According to ML-HSE06, Lu4Rh2O9 (C2/m) has an estimated band gap of 3.20 eV.
According to ML-HSE06, Ga2AlAs3HCl (C2/m) has an estimated band gap of 1.76 eV.
At the ML-HSE06 level, CaSb$_3$Te$_3$Br$_5$ (P1, No. 1) shows an estimated band gap of 1.36 eV.
At the ML-HSE06 level, K$_8$Ba$_4$Y$_4$Se$_{11}$SI$_3$Br (P2$_1$/m, No. 11) shows an estimated band gap of 2.76 eV.
At the ML-HSE06 level, KNaAgCl$_3$ (P2$_1$/m, No. 11) shows an estimated band gap of 3.98 eV.
At the ML-HSE06 level, Sr$_2$Mn$_2$FeAs$_2$O$_9$ (P-1, No. 2) shows an estimated band gap of 2.84 eV.
According to ML-HSE06, GeAs2S5 (Pnna) has an estimated band gap of 2.41 eV.
At the ML-HSE06 level, Sr$_8$Ni$_3$RuO$_{16}$ (I422, No. 97) shows an estimated band gap of 0.11 eV.
At the ML-HSE06 level, C5H5AgClN5O4 (P-1) shows an estimated band gap of 3.80 eV.
According to ML-HSE06, ZnGa$_2$Te$_4$C (P-1, No. 2) has an estimated band gap of 1.31 eV.
According to ML-HSE06, GeSi2N4 (I-42d) has an estimated band gap of 4.88 eV.
At the ML-HSE06 level, Ca$_3$Zn$_2$Cd$_2$Te$_7$ (Cm, No. 8) shows an estimated band gap of 2.21 eV.
According to ML-HSE06, Cs3SI (P63/mmc) has an estimated band gap of 2.89 eV.
According to ML-HSE06, ZnHgSe2 (P-4m2) has an estimated band gap of 0.92 eV.
According to ML-HSE06, TaNi$_5$PoSe (Cmcm, No. 63) has an estimated band gap of 0.00 eV.
According to ML-HSE06, MnRhZrS$_4$ (Cm, No. 8) has an estimated band gap of 0.29 eV.